Predictions of a model fitted to DFT for materials that may not exist

When InAs/Hg0.5Zn0.5Se on GaSb(001) is calculated with ML-HSE06 + SOC (remark: this method failed a lab check), the valence band lineup (first layer measured from the second layer) is 0.31 eV.
When InAs/InAs0.1875P0.8125 on GaSb(001) is calculated with ML-HSE06 + SOC (remark: this method failed a lab check), the valence band lineup (first layer measured from the second layer) is 0.17 eV.
We ran ML-HSE06 + SOC on Ge0.875S0.125/Ge on Ge(001) (remark: this method failed a lab check) and found that its valence band lineup (first layer measured from the second layer) is -0.15 eV.
When In0.1875Al0.75Ga0.0625As/Al0.4375Ga0.5625As0.75P0.25 on GaAs(001) is calculated with ML-HSE06 + SOC (remark: this method failed a lab check), the valence band lineup (first layer measured from the second layer) is -0.02 eV.